Neural-network predictions for known or invented materials (not first-principles results):

[ML-r2SCAN] cubic SrCa3Te4 (strontium calcium telluride) in Pm-3m, (100) face, from the bulk band edges: ionization potential = 4.65 eV
[ML-HSE06] tetragonal MgBe2CdSe4 (magnesium beryllium cadmium selenide) in I-42m, (110) face, from the bulk band edges: ionization potential = 6.38 eV
[ML-r2SCAN] orthorhombic NaBF4 in Pnma, (101) face, from the bulk band edges: ionization potential = 9.63 eV
[ML-HSE06] scheelite LaNbO4, (100) face, from the bulk band edges: ionization potential = 8.08 eV
[ML-r2SCAN] cubic BaY2O4 (barium yttrium oxide) in Fd-3m, (100) face, from the bulk band edges: ionization potential = 4.54 eV
[ML-r2SCAN] orthorhombic LaRhO3 (lanthanum rhodium oxide) in Pnma, (120) face, from the bulk band edges: ionization potential = 4.51 eV
[ML-HSE06] TiFeRuGe in F-43m, (110) surface, from the bulk band edges: ionization potential = 4.17 eV
[ML-r2SCAN] monoclinic HfTi2N4 (hafnium titanium nitride) in C2/m, (101) face, from the bulk band edges: ionization potential = 5.30 eV
[ML-HSE06] tetragonal AlP (aluminum phosphide) in I-42m, (103) face, from the bulk band edges: ionization potential = 6.16 eV
[ML-r²SCAN+rVV10] triclinic C7H12Li2O11S in P-1, (001) face, from the bulk band edges: ionization potential = 5.65 eV
[ML-r²SCAN+U] triclinic NiV2Te2O10 in P-1, (101) face, from the bulk band edges: ionization potential = 6.96 eV
[ML-r²SCAN+rVV10] trigonal Mg5S4Se in P3m1, (11-20) face, from the bulk band edges: ionization potential = 6.30 eV
[ML-HSE06] monoclinic ScInH2O4 in C2, (30-1) face, from the bulk band edges: ionization potential = 7.42 eV
[ML-r2SCAN] triclinic C7H9ClN4O4S in P-1, (010) face, from the bulk band edges: ionization potential = 5.97 eV
[ML-r2SCAN] Cu3Nb2O8 in P-1, (100) surface, from the bulk band edges: ionization potential = 6.57 eV
[ML-r²SCAN+rVV10] orthorhombic Ba2SiS4 in Pnma, (101) face, from the bulk band edges: ionization potential = 5.18 eV
[ML-r²SCAN+U] BaCdSbF in P4/nmm, (100) surface, from the bulk band edges: ionization potential = 3.46 eV
[ML-HSE06] triclinic CaAsO3 in P-1, (010) face, from the bulk band edges: ionization potential = 7.19 eV
[ML-HSE06] Mg2Al4Si5O18 in Cccm, (011) surface, from the bulk band edges: ionization potential = 9.15 eV
[ML-r²SCAN+rVV10] tetragonal K8Pr6Se3S12 in P-421m, (001) face, from the bulk band edges (remark: 4f levels left out): ionization potential = 2.75 eV
[ML-HSE06] monoclinic SrAg2CaF6 (strontium silver calcium fluoride) in P21/c, (10-1) face, from the bulk band edges: ionization potential = 7.09 eV
[ML-r²SCAN+U] MgTa4VO12 in P1, (221) surface, from the bulk band edges: ionization potential = 5.28 eV
[ML-HSE06] ZnSO4 in P2/c, (11-1) surface, from the bulk band edges: ionization potential = 9.45 eV
[ML-HSE06] triclinic BaAsSe2F in P-1, (011) face, from the bulk band edges: ionization potential = 5.64 eV
[ML-r2SCAN] tetragonal LiCu2PSe4 in I422, (332) face, from the bulk band edges: ionization potential = 5.21 eV
[ML-r2SCAN] monoclinic CaZnTeO5 in C2/c, (010) face, from the bulk band edges: ionization potential = 7.16 eV
[ML-r2SCAN] monoclinic Li2LuSiN3 in C2/m, (20-1) face, from the bulk band edges: ionization potential = 3.53 eV
[ML-HSE06] Hf2Mg3SiAsN5 in C2/c, (001) surface, from the bulk band edges: ionization potential = 4.48 eV
[ML-r2SCAN] orthorhombic Ac3InS6 (actinium indium sulfide) in Cmc21, (010) face, from the bulk band edges: ionization potential = 6.43 eV
[ML-r2SCAN] tetragonal V2Pt2GaBi intermetallic in I-42d, (112) face, from the bulk band edges: ionization potential = 4.42 eV
[ML-r2SCAN] cubic ZnAl2O4 (zinc aluminum oxide) in Fd-3m, (111) face, from the bulk band edges: ionization potential = 4.80 eV
[ML-HSE06] orthorhombic Br2PdO2 in Immm, (121) face, from the bulk band edges: ionization potential = 6.97 eV